Estimates for ideal, clean interfaces

- rhombohedral Ti5Al2C3 (0001) on top of WC-type MoP (10-10): surrogate r²SCAN+rVV10 work of separation 4.54 J/m2
- cubic YPt3 (110) on top of tetragonal CuInS2 (110): surrogate r²SCAN+rVV10 (remark: this method failed a lab check: work of separation) work of separation 2.38 J/m2
- α2-Ti3Al (0001) on top of cubic SrTl (111): surrogate r²SCAN+rVV10 work of separation 2.36 J/m2
- C49 ZrSi2 (010) on top of orthorhombic Ag3Sn (001): surrogate r²SCAN+rVV10 work of separation 2.13 J/m2
- NaCl-type NdTe (100) on top of hexagonal Ti (0001): surrogate r²SCAN+rVV10 work of separation 2.06 J/m2
- hexagonal Ti (10-10) on top of tetragonal BaTe2 (100): surrogate r²SCAN+rVV10 (remark: this method failed a lab check: work of separation) work of separation 2.38 J/m2
- Fm-3m NbN(100) on Fm-3m NaH(100): surrogate r²SCAN+rVV10 (remark: this method failed a lab check: work of separation) work of separation 0.73 J/m2
- I41md NbP(001) on Pm-3n Nb3Sn(100): surrogate r²SCAN+rVV10 work of separation 4.32 J/m2
- TaN (10-10) (P-6m2) on top of Cu3Au-type PaIr3 (100): surrogate r²SCAN+rVV10 work of separation 2.97 J/m2
- hexagonal Ti (10-10) on top of orthorhombic InPO4 (112): surrogate r²SCAN+rVV10 (remark: this method failed a lab check: work of separation) work of separation 3.16 J/m2
- hexagonal Pd2Si (11-21) on top of fcc Co (100): surrogate r²SCAN+rVV10 work of separation 3.82 J/m2
- Pnnm In4Te3(010) on F-43m CdSe(110): surrogate r²SCAN+rVV10 work of separation 0.37 J/m2
- Fd-3m Ti2C(110) on Fm-3m GeTe(100): surrogate r²SCAN+rVV10 (remark: this method failed a lab check: work of separation) work of separation 3.79 J/m2
- tetragonal MnIr (110) on top of fcc Rh (111): surrogate r²SCAN+rVV10 work of separation 5.09 J/m2
- perovskite Ti3AlN (111) on top of cubic Si (111): surrogate r²SCAN+rVV10 (remark: this method failed a lab check: work of separation) work of separation 3.33 J/m2
- Sr(001) on SrMoO4(001) (scheelite structure): surrogate r²SCAN+rVV10 (remark: this method failed a lab check: a work of adhesion's change between two substrates) work of separation 0.81 J/m2
- D8m V5Si3 (100) on top of NaCl-type NdSb (100): surrogate r²SCAN+rVV10 work of separation 2.43 J/m2
- δ-Ni2Si (100) on top of β-ZrMo2O8 (20-1): surrogate r²SCAN+rVV10 (remark: this method failed a lab check: work of separation) work of separation 1.64 J/m2
- bcc Na (100) on top of rock-salt TbAs (100): surrogate r²SCAN+rVV10 work of separation 0.93 J/m2
- I4/mcm Mo2B(001) on Fm-3m Ir2P(100): surrogate r²SCAN+rVV10 work of separation 6.69 J/m2
- monoclinic NbSe3 (10-1) on top of hexagonal Nd2O3 (0001): surrogate r²SCAN+rVV10 (remark: this method failed a lab check: work of separation) work of separation 0.41 J/m2
- cubic CoSi (100) on top of tetragonal TiH2 (101): surrogate r²SCAN+rVV10 work of separation 2.47 J/m2
- tetragonal WB (001) on top of trigonal Te (10-10): surrogate r²SCAN+rVV10 (remark: this method failed a lab check: work of separation) work of separation 1.5 J/m2
- hexagonal CuAlO2 (10-10) on top of tetragonal SnF4 (001): surrogate r²SCAN+rVV10 work of separation 0.45 J/m2